# Machine-learning estimates (not calculations)

## Ga5Ni6Mn (Cmmm, No. 65)
ML-DFT (r2SCAN) results
plasma frequency ωp: 4.97 eV

## Pt18Pd15GaIn2 (P63/mmc, No. 194)
ML-DFT (r2SCAN) results
plasma frequency ωp: 3.90 eV